Estimates, from a fitted model

# ML-estimated formation enthalpy [eV atom⁻¹]; ML-estimated total thermal conductivity [W/(m K)]; ML-estimated highest Raman-active frequency [cm-1]
GdBi2 [Cmce], -0.72 11.1 132
MgH8F2O4 [Pbcn, no. 60], -1.61 2.47 3811
La3Rh22, -0.19 26.5 256
CBrSb [R3m, no. 160], 0.54 3.25 1215
O6Pb3Tl2, -0.94 1.36 541
InBr3O9, -0.30 1.75 871
Cr23Sn6 [Fm-3m], 0.06 6.2 283
Rb3Sb5Se14, -0.46 0.71 245
CeC, -0.47 10.6 655
MnS2O6, -1.63 2.98 1203
SrMg(CO3)2, -2.43 3.14 1472
YbO3, -2.34 3.10 902
Ag2WSe4, -0.25 1.15 301
Rb3NdGaBr9, -1.86 0.337 234
Cu2B2S5, -0.43 3.57 860
Nb0.6195Hf0.2655Si2, -0.56 26.1 413
Ni2C, 0.07 26.5 740
YSr2, 0.04 6.5 121
PrPt6, -0.51 23.2 225
La2Mn2O7, -2.90 3.43 687
TlGaCl4, -1.34 0.61 367
TlCd2AsP2O10, -1.94 1.50 1140
BiFe, 0.14 7.4 199
ordered Ge0.3125Sn0.6875, 0.02 6.4 233
Ti2Nb10Co6C21, -0.36 12.8 856
Ge3Os [Pm-3n, no. 223], -0.09 6.9 279
Cs8SiSe6, -1.29 0.441 338
Cs3Hg8I3O8F18, -1.47 0.416 740
Ca2ZrMnNF7, -3.49 1.36 691
Sr9Ag2As4O24, -2.34 1.98 878
K4CdBr6, -1.80 0.64 178
SnAs2O7, -1.56 8.3 1006